ML estimates for possibly hypothetical materials

LiCu(CO3)(OH) (space group Pmn21), O vacancy, in the growth that favours it most by ML-r2SCAN with HSE06 band edges (remark: further charges may be stable) → E_form (EF at midgap) 1.81 eV
tetragonal Ge1 O4 Ti1 (space group I-4m2, #119) by ML-hybrid DFT (HSE06) → predicted band gap 3.97 eV